compound, space group, case, functional, remark, result
face-centered cubic palladium, -, dilute In solute, ML-r²SCAN, -, heat of solution from its element -2.00 eV
Ba₄La₆Mg₁₅Sc₁₀Al₅, "I4/mmm, tetragonal", -, ML-r²SCAN, -, plasma frequency 1.68 eV
FrCrSnS₄, "P2₁, monoclinic", -, ML-r2SCAN+rVV10, -, mean electron mass 1.02 electron masses
PbSnO₃/SrZr₀.₇₅Ti₀.₂₅O₃ heterojunction on LaInO₃(001), -, -, an ML model of a dielectric-dependent hybrid with spin–orbit coupling, this method failed a lab check, hole barrier from the first layer into the second 0.70 eV
Ba₆Ca₅Ge₁₁S₁₂O₂₄(001) slab, "C2/m, monoclinic", from the bulk band edges, ML-HSE06, -, ionization potential 6.01 eV
ErS/AlGaSb₂(001) Schottky junction, -, -, ML-r²SCAN, -, interface energy 0.27 J/m²
Na₁₂Ca₄Ga₃SbAs₆(110) slab, "Ama2, orthorhombic", -, ML-r2SCAN+rVV10, -, surface energy 0.57 J/m²
NiAs on CdS(000-1), -, -, ML-r²SCAN, -, interface energy 0.85 J/m²
Cu₃Ga₃Te₄Se₂, "C2, monoclinic", N_Se center, ML-HSE06, further charges may be stable, transition level above valence band (0/-1) 0.03 eV
amorphous As49Sb18Se33, -, -, ML-r2SCAN+rVV10, a learned potential made the glass, formation energy 0.01 eV/atom
LiAlS2, I-42d, (102) surface, an ML model of the study of adsorption in HSE06+D4 (starting from r2SCAN's structures), -, adsorption energy of S by HSE06+D4 0.37 eV
amorphous Si0.7Ti0.3O2 on 4H-SiC, -, -, ML-r2SCAN with hybrid band edges, a learned potential made the glass; this method failed a lab check, electron barrier 1.18 eV
amorphous Sn0.7P0.3O1.84N0.2 on GaN, -, -, ML-r2SCAN with hybrid band edges, a learned potential made the glass; this method failed a lab check, electron barrier 0.18 eV
Ca₃Hf₃CrSe₃O₁₈, "P1, triclinic", -, ML-r²SCAN, -, hole mass 22.1 m_e
CaAg(001)/AgGaS₂(101) Schottky contact, -, -, ML-r2SCAN+rVV10 with HSE06 band edges, this method failed a lab check, electron barrier 0.49 eV
Mg-ended cubic perovskite-type KMgF₃(001)/Os(0001) interface, -, -, ML-r2SCAN+rVV10 with HSE06 band edges, -, electron barrier 5.12 eV